Ta4Be2AlGa3O18 (Fm-3m) was studied in ML-r2SCAN, where its predicted E_gap equals 3.8 eV.

Within ML-r²SCAN+D3, glassy Ge–Te–S (36 at.% Ge, 39 at.% Te and 25 at.% S) (remark: a learned potential made the glass) is found to have a formation energy per atom of -0.1 eV per atom.

Within ML-r2SCAN, monoclinic La2ZnPdO6 (C2/c) is found to have an elastic shear modulus of 54 GPa.

Within ML-r²SCAN+rVV10, a TaB2(10-11)/Se(10-10) junction (remark: this method failed a lab check) is found to have an interface separation energy of 1.5 J/m².